1. a-Al0.9Ca0.1O1.45/4H-SiC stack: ML-r2SCAN with hybrid band edges (remark: a learned potential made the glass; this method failed a lab check) CBO (Al0.9Ca0.1O1.45 − 4H-SiC) 0.91 eV
2. Ba4CaO5 (3 1 0) surface (space group I4/m), from the bulk band edges: ML-HSE E_vac − E_VBM 3.85 eV
3. La3O3(BO3) (space group P-3), at T = 300 K: ML-r²SCAN monoisotopic lattice thermal conductivity 2.58 W m⁻¹ K⁻¹
4. Ca-terminated calcium stannate (010) (orthorhombic perovskite structure)/copper(111) interface: ML-r2SCAN+rVV10 with HSE06 band edges n-type Schottky barrier height 0.78 eV
5. MgV6Sn2Te7 (0001) surface (space group P3m1): ML-r2SCAN+rVV10 surface energy σ 0.30 J m⁻²
6. amorphous Ta0.7Ga0.3O2.2 on InP: ML-r2SCAN with hybrid band edges (remark: a learned potential made the glass; this method failed a lab check) CBO (Ta0.7Ga0.3O2.2 − InP) 2.04 eV
7. TaRh (1 1 2) surface (space group P4/mmm): ML-r²SCAN E_vac − EF 4.01 eV
8. scandium antimonide (100) (Fm-3m) on top of FeAl3Si2(100) (Pbcn): ML-r2SCAN+rVV10 (remark: this method failed a lab check) ideal work of separation (W_sep) 1.35 J m⁻²